Surrogate-model predictions

According to surrogate r²SCAN+rVV10, Pm-3m TiRe(100) on Fd-3m Gd2Ti2O7(100) (remark: this method failed a lab check: work of separation) has a work of separation of 2.01 J m-2.
At the surrogate r²SCAN+rVV10 level, the Pd (001)/Si<sub>2</sub>N<sub>2</sub>O (110) interface (remark: this method failed its lab check) shows a work of separation of 1.99 J m-2.
At the surrogate r²SCAN+rVV10 level, I4/mmm SrO<sub>2</sub> (001) deposited on Pbca HfO<sub>2</sub> (001) shows a work of separation of 1.39 J m-2.
According to surrogate r²SCAN+rVV10, P6<sub>3</sub>/mmc V<sub>2</sub>GaC (0001) deposited on R-3c GaF<sub>3</sub> (10-14) (remark: this method failed a lab check: work of separation) has a work of separation of 2.64 J m-2.
According to surrogate r²SCAN+rVV10, P63/mmc Zr(0001) on P4/mmm PdHg(110) has a work of separation of 3.39 J m-2.
According to surrogate r²SCAN+rVV10, C2/m TaTe<sub>2</sub> (20-1) deposited on P3<sub>1</sub>21 GeO<sub>2</sub> (01-11) (remark: this method failed a lab check: work of separation) has a work of separation of 0.67 J m-2.
According to surrogate r²SCAN+rVV10, the Pd (001)/MoSi<sub>2</sub> (101) interface (remark: this method has passed no lab check, and failed one on pairs that react) has a work of separation of 4.43 J m-2.
At the surrogate r²SCAN+rVV10 level, P6/mmm HfB2(0001) on Pm-3m VIr3(111) shows a work of separation of 6.16 J m-2.